Surrogate-model predictions

ML-estimated r2SCAN+rVV10 predicts that cubic ZrO₂(111) grown on rhombohedral GaF₃(112̄0) has a work of separation per unit area of 1.24 J/m^2. ML-estimated r2SCAN+rVV10 predicts that hexagonal Co(0001) grown on orthorhombic Ni₂Ge(001) has a work of separation per unit area of 3.72 J/m^2. ML-estimated r2SCAN+rVV10 predicts that a Zr(0001)/Al-terminated Nb₂AlC(0001) (211 MAX structure) stack (remark: this method has passed no lab check, and failed one on pairs that react) has an interface separation energy of 3.67 J/m^2. ML-estimated r2SCAN+rVV10 predicts that hexagonal Tb(101̄1) grown on hexagonal ScB₂(101̄1) has a work of separation per unit area of 2.69 J/m^2. ML-estimated r2SCAN+rVV10 gives tetragonal Hf₂Ge(112) grown on monoclinic ScNbO₄(010) (remark: this method failed a lab check: work of separation) a work of separation per unit area of 1.83 J/m^2. ML-estimated r2SCAN+rVV10 gives hexagonal Nb₂GaC(0001) grown on cubic CuI(110) (remark: this method failed a lab check: work of separation) a work of separation per unit area of 1.96 J/m^2. ML-estimated r2SCAN+rVV10 predicts that Fm-3m Co2MnAl(100) on Pnma Sb2Se3(100) (remark: this method failed a lab check: work of separation) has a work of separation per unit area of 2.06 J/m^2. ML-estimated r2SCAN+rVV10 predicts that trigonal Ta₂C(0001) grown on α-Mg₃Sb₂(0001) (remark: this method failed a lab check: work of separation) has a work of separation per unit area of 2.22 J/m^2. ML-estimated r2SCAN+rVV10 gives tetragonal Sn(100) grown on cubic Yb(100) a work of separation per unit area of 1.91 J/m^2. ML-estimated r2SCAN+rVV10 gives cubic ZrO₂(110) grown on grossite CaAl₄O₇(110) a work of separation per unit area of 2.1 J/m^2. ML-estimated r2SCAN+rVV10 predicts that Ba(110) on SiC(110) (zinc blende structure) (remark: this method failed its lab check) has an interface separation energy of 2.03 J/m^2. ML-estimated r2SCAN+rVV10 gives fcc Ac(111) grown on trigonal Ta₂C(0001) a work of separation per unit area of 2.78 J/m^2.